Within ML-DFT-r2SCAN, the (10-10) surface of Sc2BAs3O12 (P63/m) (from the bulk band edges) is found to have an E_vac − E_VBM of 8.88 eV. a strontium (111) coating on Sr-terminated strontium hafnate (010) (orthorhombic perovskite type) was studied in ML-r²SCAN+rVV10 with HSE06 band edges, where its ΦBn equals 1.15 eV.